Neural-network predictions for materials that may not exist

According to ML-DFT (r2SCAN), Hf2PtAl3 (space group R-3m, rhombohedral) has an elastic constant (C13) of 91 GPa. According to ML-r2SCAN+rVV10, Na2YScTe4 (space group P-3m1, trigonal) (T/K = 300) has a tunnelling percent of conductivity of 5.4. According to ML-r2SCAN+rVV10, Sr2(PoO4)3 (space group R-3, rhombohedral) has a highest longitudinal phonon frequency at gamma of 742 cm-1. At the ML-DFT (r2SCAN) level, DyIrGe2 (space group Immm, orthorhombic) shows an interband ε2 (1.25 eV) of 18.1. According to ML-DFT (r2SCAN), Ba2Sr3Bi3 (space group Pmmm, orthorhombic) has an interband ε2 (1 eV) of 2.28. At the ML-DFT (r2SCAN) level, Ta12InGaSi6 (space group Pmmm, orthorhombic) shows a sunlight absorbed by an opaque piece of 43.0 %. According to ML-r2SCAN+U, Ni2InAlO5 (space group P21) has a distance to the next conduction band of its spin of 0.89 eV. According to ML-r2SCAN shifted to the HSE06 gap, Sr4ZnO5 (space group Pca21) has an onset of direct absorption at 10 per μm of 4.88 eV.